Estimates, from a fitted model

ML-estimated high-frequency dielectric constant
bismuth nitride | 15.2
CoRb2Se2 | 3.84
Cr6HgK4O18 | 3.61
magnesium germanium phosphide | 8.2
Ca5Ge2C2O13 | 2.87
CdO8Rb6 | 2.68
O7Y2Zr2 | 4.20
FeH2O15Pb4Sb6 | 4.95
P7Re3 | 18.0
La0.448Al0.192In0.13Ga0.23N | 6.5
ICl2.9Br0.1 | 4.35
CeO4Sb | 3.78
Al3Tl3Pb2S8 | 6.5
BaAlAsO | 6.3
Fe4KP12 | 17.8
orthorhombic Br4Pd (space group Pbca, #61) | 7.0
cubic BaBi2S4 (space group Fd-3m, #227) | 9.1
hexagonal In0.15NSc0.85 (space group P63mc, #186) | 8.0
ZrNF | 5.2
potassium thiogallate | 4.07
SnC2Br4N4 | 3.40
monoclinic Ga2GeO8Sm2 (space group C2/m, #12) | 3.59
Ge2As2Se4S | 12.5
CdSn0.8Ge0.2Sb2 (space group I-42d) | 17.3
BrSi | 5.1
monoclinic AlRbS2 (space group C2/c, #15) | 3.51
Na3Al2Ga6N9 | 4.48
Hf0.93Y0.07O1.9 | 4.41
yttrium(III) telluride | 8.9
GaI4Tl | 4.78
BrLaO4 | 3.57
BSn | 13.8